Machine-learning estimates, not calculations

* monoclinic Lu2WO6(001) covered by cubic LaNi2(110): estimated r2SCAN+rVV10 (remark: this method failed a lab check: work of separation) work of separation (WoS) 2.4 J/m2
* hexagonal Y5Ge3(10-10) covered by tetragonal CoSn2(101): estimated r2SCAN+rVV10 work of separation (WoS) 2.3 J/m2
* orthorhombic ScGe(010) covered by hexagonal Os(0001): estimated r2SCAN+rVV10 work of separation (WoS) 3.3 J/m2
* Pmmn Ag3Sn(100) on Fm-3m TiC(100): estimated r2SCAN+rVV10 work of separation (WoS) 1.5 J/m2
* TiO2(110) [P4_2/mnm] covered by orthorhombic Ti3B4(001): estimated r2SCAN+rVV10 (remark: this method failed a lab check: work of separation) work of separation (WoS) 3.1 J/m2
* tetragonal BaHfN2(001) covered by trigonal HfS2(0001): estimated r2SCAN+rVV10 work of separation (WoS) 0.7 J/m2
* monoclinic AlWO4(20-1) covered by orthorhombic V3B4(001): estimated r2SCAN+rVV10 (remark: this method failed a lab check: work of separation) work of separation (WoS) 2.1 J/m2
* Cmc21 Ge2ON2(100) on Pnma Ca2SiO4(010): estimated r2SCAN+rVV10 work of separation (WoS) 2.9 J/m2
* P21/m NbSe3(001) on Fm-3m Ni(100): estimated r2SCAN+rVV10 work of separation (WoS) 2.5 J/m2
* monoclinic TaS3(10-1) covered by cubic Pt(100): estimated r2SCAN+rVV10 work of separation (WoS) 1.5 J/m2
* orthorhombic HfGeTe4(010) covered by cubic NdPt2(110): estimated r2SCAN+rVV10 (remark: this method failed a lab check: work of separation) work of separation (WoS) 1.4 J/m2
* cubic YB6(111) covered by cubic Ag(100): estimated r2SCAN+rVV10 work of separation (WoS) 1.5 J/m2
* cubic ZrRu(111) covered by cubic Ir(110): estimated r2SCAN+rVV10 work of separation (WoS) 5.6 J/m2
* Ce(001) coating on orthorhombic perovskite-type CaZrO3(001): estimated r2SCAN+rVV10 (remark: this method failed a lab check: a work of adhesion's change between two substrates) interfacial cleavage energy 1.6 J/m2
* cubic ScAl3(111) covered by orthorhombic Ti9Se2(010): estimated r2SCAN+rVV10 work of separation (WoS) 2.2 J/m2
* orthorhombic CaSnO3(010) covered by cubic Ni3Ge(100): estimated r2SCAN+rVV10 (remark: this method failed a lab check: work of separation) work of separation (WoS) 2.5 J/m2